1. orthorhombic Cl<sub>7</sub>Dy<sub>2</sub>K in Pnma: ML-r2SCAN+rVV10 elastic constant (C12) 16 GPa
2. triclinic FeO<sub>8</sub>Pt<sub>2</sub>Sb in P-1: ML-r2SCAN+U distance to the next valence band of its spin 0.136 eV
3. orthorhombic InO<sub>3</sub>Sm, H interstitial: ML-r2SCAN, against HSE06's band edges (remark: 4f levels left out) defect's deepest level, from the nearer band edge 0.438 eV
4. monoclinic IrMn<sub>3</sub>Nb<sub>4</sub> in P2/m: ML-r2SCAN bulk over shear modulus 2.40